Values estimated by a neural network for real and hypothetical materials.

When Fe₃In₆Te₃Se₁₀ (P1) is calculated with ML-r²SCAN+rVV10, the isotopically pure average lattice thermal conductivity at room temperature (r2SCAN, BTE) is 1.97 W/m-K. We ran ML-r²SCAN on a Mo₂C contact to ZnO(101̄0) and found that its areal energy density of the interface is 1.68 J/m2. We ran ML-r²SCAN on Ni₇₉Zr₁₃Nb₈ glass (remark: a learned potential made the glass; the modulus is about 15% above a fully relaxed glass's) and found that its elastic modulus is 124 GPa. When Zr5Ga4 (P21/c) is calculated with ML-r²SCAN, the bulk modulus K is 114 GPa. We ran ML-r²SCAN on Lu₃Pt in contact with amorphous HfSiO₄ (remark: a learned potential made the glass; this method failed a lab check) and found that its effective work function is 3.73 eV. When the (001) surface of Ca3ScPS3 (P4/mmm) is calculated with ML-r²SCAN+rVV10, the ionization potential (IP) is 3.87 eV. When v_Ni[0] in VNiFrF₆ (Imma) (Ni-rich) is calculated with ML-r²SCAN+U, the defect formation enthalpy ΔHf is 2.95 eV. When a dilute Al dopant in Mg (magnesium metal) (Fm3̄m) is calculated with ML-r²SCAN, the solution energy E_sol (elemental solute reference) is -0.05 eV. When the (021) surface of Ge5Mo6Pd3Pb (Cmmm) is calculated with ML-r²SCAN, the E_surf is 1.30 J/m2. When an amorphous SiO₂/HfO₂ gate stack with 50% Bi–50% Th oxide dipole layer is calculated with ML-r²SCAN (remark: a learned potential made the glass; this method failed a lab check; the HfO2 is largely crystalline), the Vt shift is -0.560 V. We ran ML-r²SCAN on ZnFe₄Mg₂Ge₃ (P4̄m2) and found that its bulk modulus K is 94 GPa. When PtSc₄ (I4/m) is calculated with ML-r²SCAN, the shear modulus G is 33.3 GPa.